CsLiV2Si4O12 (C2/m) by ML-r²SCAN+U → m_h* 19 m_e
F5HfKORb2 (I4mm) by ML-r²SCAN → m_h* 4 m_e
FeP4Si4 (C2/m) by ML-r²SCAN → m_h* 1.7 m_e
BrCuO2Ra2 (R-3m) by ML-r²SCAN+rVV10 → m_h* 12 m_e
C4H12CuV2O4 (P21/c) by ML-r²SCAN+rVV10 → m_h* 17 m_e
O9Ta2Ti2 (Cmmm) by ML-r²SCAN → m_h* 2.0 m_e
CoHfMn2O6 (P21/c) by ML-r²SCAN+U → m_h* 5 m_e
C3H6N7NaO2 (C2/c) by ML-r²SCAN+rVV10 → m_h* 9 m_e
Li3N3Re (P21/c) by ML-r²SCAN → m_h* 4 m_e
CoAl5(BO3)6 (P21/c) by ML-r²SCAN+U → m_h* 6 m_e
Cs4H4N2S (P2/c) by ML-r²SCAN+rVV10 → m_h* 6 m_e
Be3Se2Te (Imm2) by ML-HSE06 with spin-orbit coupling where it matters, averaged at 300 K, over all directions → average hole effective mass (HSE06) 0.4 m_e
F5GdRa (C2/c) by ML-r²SCAN → m_h* 11 m_e
Ba4GeN4 (P-43n) by ML-r²SCAN+rVV10 → m_h* 2.0 m_e
KSe5Sn2V (Pnnm) by ML-r²SCAN+rVV10 → m_h* 1.0 m_e
Al4As9Ga2InLu2 (P-1) by ML-r²SCAN, without spin-orbit coupling, averaged at 300 K, over all directions → ⟨m_h*⟩ 0.5 m_e